Properties predicted by machine learning for known or invented materials (not first-principles results):

When the interchange of one Sb atom and one Si atom in SiSb$_2$ in Pmna (charge: 0) is calculated with ML-r2SCAN meta-GGA, the swap energy ΔE$_{swap}$ for two nearby atoms is 1.09 eV.

We ran ML-r2SCAN meta-GGA on the Ir–Y antisite pair in orthorhombic Y2NiIrAl4 in Amm2 (charge: 0) and found that its swap energy ΔE$_{swap}$ for two nearby atoms is 3.68 eV.

We ran ML-r2SCAN meta-GGA on the interchange of one Ir atom and one Rh atom in yttrium iridium rhodium silicide Y$_2$IrRh$_3$Si$_4$ in P$\bar{4}$m2 (charge: 0) and found that its swap energy ΔE$_{swap}$ for two nearby atoms is -0.06 eV.

We ran ML-r2SCAN meta-GGA on Si and Be on each other's sites in Be3Si in Pm-3n (charge: 0) and found that its swap energy ΔE$_{swap}$ for two nearby atoms is 1.21 eV.

When Ga and Ti on each other's sites in Ca3Ga3SbTi2O14 in P321 (charge: 0) is calculated with ML-r2SCAN meta-GGA, the swap energy ΔE$_{swap}$ for two nearby atoms is 0.59 eV.

When Cd and Mg on each other's sites in NaMg3Cd3CuTe7 in Cmc21 (charge: 0) is calculated with ML-r2SCAN meta-GGA, the swap energy ΔE$_{swap}$ for two nearby atoms is -0.10 eV.

When the interchange of one Cd atom and one Mo atom in cadmium molybdenum selenide CdMo$_4$Se$_8$ in F$\bar{4}$3m (charge: 0) is calculated with ML-r2SCAN meta-GGA, the swap energy ΔE$_{swap}$ for two nearby atoms is 3.15 eV.

We ran ML-r2SCAN+rVV10 on the interchange of one Cd atom and one B atom in B$_4$CdTe$_5$ in P3m1 (charge: 0) and found that its swap energy ΔE$_{swap}$ for two nearby atoms is 1.38 eV.

When Nb and Cr on each other's sites in CrNb2Se4 in C2/m (charge: 0) is calculated with ML-r2SCAN meta-GGA, the swap energy ΔE$_{swap}$ for two nearby atoms is 1.03 eV.

When the interchange of one Be atom and one Au atom in vanadium gold beryllium antimonide VAu$_5$BeSb$_3$ in Fmmm (charge: 0) is calculated with ML-r2SCAN meta-GGA, the swap energy ΔE$_{swap}$ for two nearby atoms is 0.45 eV.

When the interchange of one Ba atom and one Lu atom in lithium barium lutetium sulfide LiBaLuS$_3$ in Cmcm (charge: 0) is calculated with ML-r2SCAN+rVV10, the swap energy ΔE$_{swap}$ for two nearby atoms is 2.90 eV.

When the interchange of one Cu atom and one Fe atom in copper iron fluoride Cu$_2$FeF$_9$ in P$\bar{3}$m1 (charge: 0) is calculated with ML-r2SCAN+U, the swap energy ΔE$_{swap}$ for two nearby atoms is 0.55 eV.

When the interchange of one Sb atom and one Rh atom in barium rhodium antimonide BaRhSb in P2$_1$3 (charge: 0) is calculated with ML-r2SCAN meta-GGA, the swap energy ΔE$_{swap}$ for two nearby atoms is 2.61 eV.

When the interchange of one Ga atom and one Rh atom in Ru-Rh-Ga compound Ru$_3$RhGa$_4$ in Pmmm (charge: 0) is calculated with ML-r2SCAN meta-GGA, the swap energy ΔE$_{swap}$ for two nearby atoms is 1.65 eV.

We ran ML-r2SCAN meta-GGA on Sc and O on each other's sites in Sc2O3 in Pna21 (charge: 0) and found that its swap energy ΔE$_{swap}$ for two nearby atoms is 10.93 eV.

When the interchange of one N atom and one Ti atom in TiO(NO$_3$)$_2$ in C2/m (charge: 0) is calculated with ML-r2SCAN meta-GGA, the swap energy ΔE$_{swap}$ for two nearby atoms is 3.90 eV.

We ran ML-r2SCAN meta-GGA on the interchange of one S atom and one K atom in potassium rhodium uranium sulfide KRhUS$_3$ in Cmcm (charge: 0) and found that its swap energy ΔE$_{swap}$ for two nearby atoms is 3.38 eV.

When the interchange of one Y atom and one Ga atom in gallium yttrium oxide Ga$_3$YO$_6$ in R$\bar{3}$ (charge: 0) is calculated with ML-r2SCAN meta-GGA, the swap energy ΔE$_{swap}$ for two nearby atoms is 1.37 eV.

We ran ML-r2SCAN meta-GGA on the interchange of one As atom and one Hf atom in hafnium arsenide HfAs in Pm$\bar{3}$m (charge: 0) and found that its swap energy ΔE$_{swap}$ for two nearby atoms is 3.06 eV.

When the interchange of one F atom and one As atom in Sr$_2$AsF in Fd$\bar{3}$m (charge: 0) is calculated with ML-r2SCAN meta-GGA, the swap energy ΔE$_{swap}$ for two nearby atoms is 2.26 eV.

We ran ML-r2SCAN+rVV10 on the interchange of one P atom and one Ba atom in Ba$_4$P$_2$O in I4/mmm (charge: 0) and found that its swap energy ΔE$_{swap}$ for two nearby atoms is 5.30 eV.

We ran ML-r2SCAN meta-GGA on Ac and Ti on each other's sites in Ti2Ac in I4/mmm (charge: 0) and found that its swap energy ΔE$_{swap}$ for two nearby atoms is 1.70 eV.

We ran ML-r2SCAN meta-GGA on the interchange of one Sn atom and one Si atom in ordered TiSn$_{0.5}$Si$_{1.5}$ in C222$_1$ (charge: 0) and found that its swap energy ΔE$_{swap}$ for two nearby atoms is 0.12 eV.

We ran ML-r2SCAN meta-GGA on Mn and Ti on each other's sites in Ta3Ti5Mn10Ag2 in P3m1 (charge: 0) and found that its swap energy ΔE$_{swap}$ for two nearby atoms is 0.19 eV.